| compound | symmetry | theory | optical reflectivity R at 550 nm [%] |
|---|---|---|---|
| yttrium scandium selenide YSc5Se6 | P4/mmm, #123 | ML-DFT (r2SCAN) | 40.6 |
| intermetallic Nb14MoCu | P4/mmm, #123 | ML-DFT (r2SCAN) | 62.8 |
| Ga3Cr2Mn2Ti4Si2 | P4/mmm, #123 | ML-DFT (r2SCAN) | 53.1 |
| V6CBi | R-3m, #166 | ML-DFT (r2SCAN) | 58.3 |
| intermetallic ZrVCu4 | F-43m, #216 | ML-DFT (r2SCAN) | 58.9 |
| Sr2Zn3Al5 | Ibam | ML-DFT (r2SCAN) | 55.9 |
| scandium niobium carbide ScNb3C4 | Pm-3m, #221 | ML-DFT (r2SCAN) | 37.1 |
| intermetallic YAu2Al5 | Immm, #71 | ML-DFT (r2SCAN) | 62.5 |
| lithium palladium arsenide LiPd5As | P4/mmm, #123 | ML-DFT (r2SCAN) | 56.4 |
| W2ZnNi3 | Pmm2 | ML-DFT (r2SCAN) | 55.9 |
| intermetallic Nb8Co | I4/mmm, #139 | ML-DFT (r2SCAN) | 63.3 |
| Ni4Zn3Nb4Ti3Sc2 | I4/mmm, #139 | ML-DFT (r2SCAN) | 56.7 |
| intermetallic Co4ZnGa11 | P2/m, #10 | ML-DFT (r2SCAN) | 48.1 |
| strontium praseodymium silver nitride SrPr2AgN | P4/mmm, #123 | ML-r²SCAN+rVV10 | 38.3 |
| intermetallic CaPtZn | Pnma, #62 | ML-DFT (r2SCAN) | 55.2 |
| MgZrCoNi | F-43m | ML-DFT (r2SCAN) | 50.9 |